# Properties predicted by machine learning for materials that may not exist (not calculations)

Calculations on the CoNb/a-HfO<sub>2</sub> interface with ML-r²SCAN (remark: a learned potential made the glass; this method failed a lab check) yield a WF_eff of 3.82 eV.
Calculations on Hf7TiO16 (Fm-3m) with ML-r2SCAN+rVV10 yield a static relative permittivity of 35.2.
With ML-r2SCAN+rVV10 with HSE06 band edges, we obtain for the TiS<sub>3</sub>(001)/Bi<sub>2</sub>S<sub>3</sub>(100) interface a barrier height for holes going from TiS<sub>3</sub> to Bi<sub>2</sub>S<sub>3</sub> of 0.13 eV.
Calculations on Ag<sub>3</sub>Ga<sub>2</sub>P<sub>3</sub> (P6<sub>3</sub>/mcm) with ML-r2SCAN+rVV10 yield a ħω_p of 2.19 eV.
Calculations on In0.3125Ga0.6875P0.25Sb0.75/Zn0.1875Mg0.8125Se on GaAs0.25Sb0.75(110) with ML-HSE06+SOC (remark: this method failed a lab check) yield a barrier height for electrons going from In<sub>0.3125</sub>Ga<sub>0.6875</sub>P<sub>0.25</sub>Sb<sub>0.75</sub> to Zn<sub>0.1875</sub>Mg<sub>0.8125</sub>Se of 0.26 eV.
With ML-r²SCAN, we obtain for a neutral vacancy on the N sublattice in Na<sub>3</sub>BN (Cmcm) (N-rich chemical potentials) a ΔE<sub>f</sub> of 3.32 eV.
With ML-r2SCAN+rVV10, we obtain for Mg<sub>14</sub>In<sub>7</sub>Tc<sub>7</sub>Sb<sub>3</sub>Au<sub>2</sub> (P4/mmm) an estimated band-gap energy of 0.00 eV.
Calculations on Y<sub>0.54</sub>W<sub>0.41</sub>Ta<sub>0.05</sub> glass with ML-r²SCAN (remark: a learned potential made the glass) yield a density of 8.89 g/cm3.
With ML-HSE06, we obtain for the (100) surface of SnSb2O6 (P-1) (from the bulk band edges) an E<sub>vac</sub> − E<sub>VBM</sub> of 6.22 eV.
With ML-r2SCAN+rVV10, we obtain for the (10-11) AuSb<sub>3</sub> surface (R-3m) a surface energy γ of 0.60 J m⁻².
Calculations on the TaPd/a-HfSiO<sub>4</sub> interface with ML-r²SCAN (remark: a learned potential made the glass) yield an unrelaxed W<sub>ad</sub> of 1.18 J m⁻².
Calculations on the (010) Sc<sub>8</sub>Sb<sub>4</sub>Se<sub>3</sub> surface (C2/m) with ML-r²SCAN yield a surface energy γ of 0.51 J m⁻².
With ML-r2SCAN+rVV10, we obtain for a RbLaO<sub>2</sub>(10-11)/Ge<sub>2</sub>Sb<sub>2</sub>Te<sub>5</sub>(0001) stack (remark: this method failed a lab check) an interfacial work of separation of 0.26 J m⁻².
With ML-r2SCAN with HSE06 band edges, we obtain for ErAs on AlGaN<sub>2</sub>(0001) (remark: this method failed a lab check; 4f levels left out) an E<sub>c</sub> − E<sub>F</sub> at the interface of 1.40 eV.
Calculations on Mn2Ti3SnO12 (C2/m) with ML-GW (G0W0@HSE06) yield an estimated band-gap energy of 3.03 eV.
With ML-HSE06, we obtain for FeNi<sub>4</sub>GaTe<sub>2</sub> (R3m) an estimated band-gap energy of 0.00 eV.
Calculations on Cs<sub>2</sub>CaSc<sub>2</sub>HgTe<sub>2</sub>O<sub>4</sub> (P-1) with ML-r²SCAN yield a high-frequency dielectric constant of 4.70.
Calculations on the (121) Mg<sub>4</sub>Ir<sub>7</sub>Sb<sub>6</sub> surface (Imma) with ML-r²SCAN yield a surface energy γ of 1.07 J m⁻².
Calculations on the Zn<sub>3</sub>Sb/a-Al<sub>2</sub>O<sub>3</sub> interface, with 7 interfacial O atoms per nm² with ML-r²SCAN (remark: a learned potential made the glass; this method failed a lab check) yield a WF_eff of 4.88 eV.
Calculations on Y<sub>7</sub>V<sub>8</sub>O<sub>24</sub> (P1) with ML-r²SCAN yield an elastic shear modulus of 91 GPa.
Calculations on Mg-doped Cu at 650 K with ML-r²SCAN yield a grain boundary segregation free energy of -0.46 eV.
With ML-r²SCAN, we obtain for the In<sub>3</sub>Be/a-ZrO<sub>2</sub> interface (remark: a learned potential made the glass; this method failed a lab check) a WF_eff of 3.84 eV.
Calculations on monolayer TiS3 on Al(111) with ML-r2SCAN+rVV10 yield a work per unit area to rigidly separate the interface of 1.41 J m⁻².
Calculations on the Be(0001)/TiAl-terminated Ti<sub>3</sub>AlC(111) interface with ML-r2SCAN+rVV10 (remark: this method failed a lab check) yield an interfacial work of separation of 4.13 J m⁻².